Machine-learning estimates, not calculations

film of α-Ti₃AlC₂(0001) on bcc Nb(111) | estimated r²SCAN+rVV10 | work of separation 3.7 J m-2
Fm-3m Au(110) on I4/mcm Co2B(101) | estimated r²SCAN+rVV10 | work of separation 3 J m-2
film of tetragonal RbAlF₄(100) on cubic InSb(100) | estimated r²SCAN+rVV10 | work of separation 0.4 J m-2
film of tetragonal ZrS(001) on L12 Ni₃Si(111) | estimated r²SCAN+rVV10 | work of separation 1.5 J m-2